Estimates, from a fitted model

ML-estimated highest optical phonon frequency [cm-1]:
Cl₃O₇Rh₂Sm₃Zn: 674
ordered K₀.₅Li₀.₅Se: 394
As₂BeGe: 555
F₄NaOV: 976
CoFePt: 254
silicon monotelluride (SiTe): 359
Bi1.95Sb0.05Te3: 137
ZnBi2S4: 327
SrRuF6: 628
tetragonal CaGe₂Mg₂ [I4/mmm, No. 139]: 293
O₃₁Rb₃Si₉Ta₃Zr₂: 1143
Cu₀.₁₉₆Ag₁.₇₆₄Se: 218
K2N2Pd: 1064
TiSnTe3: 246
F₂: 1108
Cs6Pd3Br12Cl4: 299
Na2SnO2: 581
CuFeO₇V₂: 937
HoNO₄: 1348
MoSe₄Zr: 316
Ba₄Ca₃Cd₂O₁₈W₃: 843
C₆CoKN₆Na₂: 2127
CaTeF6 [Fm-3m]: 583
GdPb₂S₅: 366
In₂S₀.₄Te₂.₆: 292
cubic AlI₄Rb [Fm-3m, No. 225]: 320
Mn0.45Al0.4Zn0.61Fe1.54O4: 697
K₄O₆: 925
ZnH4Pb2Br2O4: 2632
AgCrO₇V₂: 932
Pr₂Rh₂Sn: 197
Te₃Yb: 173